Formula & Symmetry & Theory & Remark & Result \\
\hline
Pb₈Zr₃Sb₄O₂₄ & P2₁/m & ML-r2SCAN & - & formation energy -2.0 eV per atom \\
silica (101) [I4̄2d]/cubic copper niobium selenide (110) heterointerface & - & ML-r²SCAN+rVV10 with HSE06 band edges & - & valence band lineup (SiO₂ measured from Cu₃NbSe₄) -3.7 eV \\
film of cubic tantalum carbide (100) on tetragonal barium orthoplumbate (001) & - & ML-r²SCAN+rVV10 with HSE06 band edges & this method failed a lab check & electron Schottky barrier -0.2 eV \\
CaAu₆Sn₂ & C2/m & ML-r2SCAN & - & estimated Eg 0.0 eV \\
NaLi₂Mg & I4/mmm & ML-r2SCAN & - & formation energy 0.0 eV per atom \\
bilayer of Mg₃Si₄O₁₀(OH)₂ & - & ML-r²SCAN+rVV10 & this method failed a lab check & separation energy per unit area 0.25 J/m2 \\
In₂Ga₃Sn & C2/c & ML-r2SCAN & - & estimated Eg 0.0 eV \\
P4/mmm BaNb7O9(001) on P42/mnm SnO2(110), fit 3 & - & ML-r²SCAN+rVV10 with HSE06 band edges & this method failed a lab check & electron Schottky barrier -0.5 eV \\
Fm-3m KF(100) on P4/nmm BiOF(001) & - & ML-r²SCAN+rVV10 with HSE06 band edges & - & valence band lineup (KF measured from BiOF) -1.2 eV \\
single-layer α-In₂Se₃ (octahedral indium down) in contact with cadmium (0001) & - & ML-r²SCAN+rVV10 with HSE06 band edges & this method failed a lab check & electron Schottky barrier -0.6 eV \\
SnBi₃Sb₄ & Amm2 & ML-r²SCAN+rVV10 & - & B0 46 GPa \\
glassy 43.9Al₂O₃–56.1SrO (mol%) & - & ML-r2SCAN & a learned potential made the glass & zero-frequency dielectric constant 10 \\